Estimates, from a fitted model

# ML-estimated heat of formation [eV per atom]; ML-estimated melting point [K]; ML-estimated atomic volume [Å³]
CoCl: -0.71 870 18.7
La4Si3: -0.75 1600 28
PbAl$_2$S$_4$: -1.10 1300 23
Ag$_2$Hf (Fd-3m): -0.09 1500 18.2
P$_4$Se$_9$: -0.09 590 27
Hf$_3$Pr$_4$O$_{12}$: -3.86 2600 13.9
Ge0.9Si0.1O2 (P3121): -2.04 1300 13.1
EuBr3: -2.03 880 30